Surrogate-model predictions

Ru(0001)/TlBiTe2(0001) was studied in ML-predicted r2SCAN+rVV10 (remark: this method failed a lab check: work of separation), where its separation work equals 1 J m-2.